Estimated by a model fitted to DFT

crystal & space group & case & method & result \\
\hline
β-Ga2O3 & - & As on O's site next to B on Ga's site & ML-estimated HSE06 & binding energy evaluated at the conduction band's bottom 0.86 eV \\
monoclinic ZrO2 & P21/c & P on the O site next to a F atom at an interstitial site & surrogate HSE06 & binding energy of the pair in charge state +5 2.11 eV \\